Compound & Symmetry & Theory & Remark & Predicted smallest direct gap [eV] \\
\hline
Cu$_{4}$Ge$_{6}$BSb$_{3}$P$_{8}$ & C2/c & ML-r²SCAN & - & 0.6 \\
MgIn$_{2}$P$_{2}$Te & P$\bar{3}$m1 & ML-HSE06 & - & 1.0 \\
Ca2CuTi2F14 & Cm & ML-r2SCAN+U & - & 2.7 \\
AgZrTaO5 & C2/c & ML-r²SCAN & - & 2.9 \\
magnesium mercury strontium sulfide (MgHgSr$_{2}$S$_{4}$) & I$\bar{4}$ & ML-HSE06 & - & 2.9 \\
Cs$_{2}$Ca$_{2}$HfTa$_{2}$O$_{10}$ & P2$_{1}$/c & ML-r²SCAN & - & 3.6 \\
Sr4Zn3F14 & P-62m & ML-HSE06 & - & 7.4 \\
KNaCu2TeSe & Pmmn & ML-r2SCANh & - & 1.8 \\
TlBa$_{2}$LaCu$_{2}$O$_{7}$ & Pmm2 & ML-HSE06 & - & 2.4 \\
Cu2CdGeSb2S2 & C2 & ML-HSE06 & - & 0.8 \\
thallium bismuth vanadium selenide (Tl$_{2}$BiVSe$_{4}$) & C2 & ML-r2SCAN+rVV10 & - & 1.1 \\
TlMgGeBr$_{5}$ & F$\bar{4}$3m & ML-HSE06 & - & 3.6 \\
lanthanum silver arsenide (La$_{3}$Ag$_{3}$As$_{4}$) & I$\bar{4}$3d & ML-r²SCAN & - & 1.0 \\
terbium chromium telluride (Tb$_{3}$CrTe$_{6}$) & I4$_{1}$/a & ML-r²SCAN & 4f levels left out & 0.4 \\
Ra3LaLiCrO8 & Amm2 & ML-HSE06 & - & 2.3 \\
lanthanum aluminum oxide (La$_{4}$Al$_{6}$O$_{15}$) & R3 & ML-r²SCAN & - & 4.7 \\